formula, symmetry, case, theory, remark, result
VTiC, "P3m1, No. 156", -, ML-r2SCAN, -, electron-phonon resistivity at 300 K 36.6 μΩ-cm
LaPt5/AlN(0001) contact, -, -, ML-r²SCAN with HSE06 band edges, this method failed a lab check, barrier height ΦBn 3.03 eV
monolayer GeS on graphite, -, -, ML-r²SCAN+rVV10, -, work of adhesion W_adh for rigid separation 0.33 J m⁻²
TcTiHf, "Imma, No. 74", "one titanium and one hafnium atom with their lattice sites swapped, charge: 0", ML-r2SCAN, -, defect formation energy E_form of a closely spaced antisite pair 0.23 eV
Sr4Nb2TeO12, R3m, Dy on Sr's site, ML-r²SCAN with HSE06 band edges, further charges may be stable; 4f levels left out, (0/-) charge transition level above the VBM 3.90 eV
Rh6SrSb4, "P-6m2, No. 187", -, ML-r2SCAN, -, ħω_p 2.95 eV
SnHgCu2O2S2, "P1, No. 1", -, ML-r²SCAN+rVV10, without LO-TO splitting, highest Γ-point phonon frequency 585 cm-1
In0.9375Ga0.0625As0.4375P0.5625–AlAs heterointerface on a (001) GaAs substrate, -, -, ML-HSE06+SOC, this method failed a lab check, CBO (AlAs relative to In0.9375Ga0.0625As0.4375P0.5625) 0.50 eV
"Nb(110) on a tetragonal GeO2(110) substrate, coincidence cell 3", -, -, ML-r²SCAN+rVV10, this method failed a lab check, work of separation 2.79 J m⁻²
RbBa3Gd8P8Pd12, "C2/m, No. 12", -, ML-r2SCAN, -, shear modulus of elasticity 33.0 GPa
PaAl2SiNi3Os, "P21/m, No. 11", -, ML-r2SCAN, -, shear modulus of elasticity 80 GPa
Sr4Ca11ZnO16, I4/mmm, "neutral O vacancy, O-rich", ML-r2SCAN, -, defect formation enthalpy ΔHf 6.15 eV
Zr2Np4Ga3Te12, Cmce, -, ML-r²SCAN+rVV10, -, estimated band-gap energy 0.00 eV
Nb6Ga3Bi2AsIr6, "P31, No. 144", -, ML-r2SCAN, -, shear modulus of elasticity 74 GPa
P213 CoSi(110) on Fm-3m NaH(100), -, -, ML-r²SCAN+rVV10, this method failed a lab check, work of separation 0.80 J m⁻²
amorphous Al65Mg23Si12 oxide, -, -, ML-r2SCAN, a learned potential made the glass, static relative permittivity 8.1